Interstitial O in Sr4Si2O7F2 [P21/c] was studied in ML-r2SCAN with HSE06 band edges (remark: further charges may be stable), where its (0/1+) thermodynamic transition level above the valence band edge equals 0.85 eV.

The Oᵢ defect in Mo₂Ti₃Eu₆Li₄O₂₃ [P1] was studied in ML-r2SCAN with HSE06 band edges (remark: further charges may be stable), where its (0/1+) thermodynamic transition level above the valence band edge equals 1.04 eV.

Within ML-HSE, the La_Sr defect in Cu₂Sr₄O₇ [P2₁/c] (remark: further charges may be stable) is found to have a (0/1+) thermodynamic transition level above the valence band edge of 1.58 eV.

Within ML-r2SCAN+rVV10 with HSE06 band edges, the Sᵢ defect in GeSbS [P1̄] (remark: further charges may be stable) is found to have a (0/1+) thermodynamic transition level above the valence band edge of 0.10 eV.

Within ML-HSE, the Al_Mg defect in MgLi₄Ge₂S₇ [I4₁/amd] (remark: further charges may be stable) is found to have a (0/1+) thermodynamic transition level above the valence band edge of 2.69 eV.

Within ML-r2SCAN with HSE06 band edges, the W_Ta defect in orthorhombic bismuth tantalate (remark: further charges may be stable) is found to have a (0/1+) thermodynamic transition level above the valence band edge of 3.54 eV.

The C_P defect in iridium diphosphide [P2₁/c] was studied in ML-r2SCAN with HSE06 band edges (remark: further charges may be stable), where its (0/1+) thermodynamic transition level above the valence band edge equals 0.19 eV.

Within ML-HSE, the V_Ti defect in HgZnTi₃O₈ [I2₁2₁2₁] (remark: further charges may be stable) is found to have a (0/1+) thermodynamic transition level above the valence band edge of 0.86 eV.

The V_O defect in NpMgSr₂O₆ [P2₁/c] was studied in ML-DD-RSH-CAM (remark: further charges may be stable), where its (0/1+) thermodynamic transition level above the valence band edge equals 4.24 eV.

Within ML-r2SCAN with HSE06 band edges, the Cl_O defect in ordered Mg₀.₁₂₅Zn₀.₈₇₅O [Cm] (remark: further charges may be stable) is found to have a (0/1+) thermodynamic transition level above the valence band edge of 2.78 eV.

Mg vacancy in Mg9Al2P8 [Cc] was studied in ML-r2SCAN with HSE06 band edges (remark: further charges may be stable), where its (0/1+) thermodynamic transition level above the valence band edge equals 0.38 eV.

The Niᵢ defect in NiLaAsO₆ [P6₃22] was studied in ML-HSE (remark: further charges may be stable), where its (0/1+) thermodynamic transition level above the valence band edge equals 2.51 eV.

Within ML-HSE, Pm on Ca's site in CaF2 [Pnma] (remark: further charges may be stable; 4f levels left out) is found to have a (0/1+) thermodynamic transition level above the valence band edge of 8.64 eV.

Within ML-r2SCAN with HSE06 band edges, the Hᵢ defect in Rh2O3(II)-type gallium oxide (remark: further charges may be stable) is found to have a (0/1+) thermodynamic transition level above the valence band edge of 4.32 eV.

The Si_Ga defect in Ga₄ZnAs₄S [R3m] was studied in ML-DD-RSH-CAM (remark: further charges may be stable), where its (0/1+) thermodynamic transition level above the valence band edge equals 1.64 eV.

Sc on Sr's site in Sr5V3O12F [P63/m] was studied in ML-HSE (remark: further charges may be stable), where its (0/1+) thermodynamic transition level above the valence band edge equals 4.46 eV.

The V_As defect in yttrium arsenate [I4₁/amd] was studied in ML-r2SCAN with HSE06 band edges (remark: further charges may be stable), where its (0/1+) thermodynamic transition level above the valence band edge equals 2.95 eV.

Within ML-HSE, the F_O defect in ordered Zr₀.₇₅Ti₀.₂₅O₂ [I4̄2m] (remark: further charges may be stable) is found to have a (0/1+) thermodynamic transition level above the valence band edge of 4.20 eV.

Within ML-HSE, the V_P defect in BeSiSbP [Cc] (remark: further charges may be stable) is found to have a (0/1+) thermodynamic transition level above the valence band edge of 0.60 eV.

Within ML-r2SCAN with HSE06 band edges, Si on N's site in MgSiN2 [I-42d] (remark: further charges may be stable) is found to have a (0/1+) thermodynamic transition level above the valence band edge of 2.13 eV.

Within ML-r2SCAN with HSE06 band edges, the Al_Zn defect in CuZn₂Mg₃Ba₂S₂O₆ [P1̄] (remark: further charges may be stable) is found to have a (0/1+) thermodynamic transition level above the valence band edge of 2.12 eV.

Within ML-r2SCAN with HSE06 band edges, the Li_O defect in VGaSr₂O₆ [Fm3̄m] (remark: further charges may be stable) is found to have a (0/1+) thermodynamic transition level above the valence band edge of 2.33 eV.

Within ML-HSE, the Pdᵢ defect in PdMgP₂O₇ [Imma] (remark: further charges may be stable) is found to have a (0/1+) thermodynamic transition level above the valence band edge of 1.07 eV.

The Se_Fe defect in Fe₄Co₂TeSe₅ [Pm] was studied in ML-HSE (remark: further charges may be stable), where its (0/1+) thermodynamic transition level above the valence band edge equals 0.40 eV.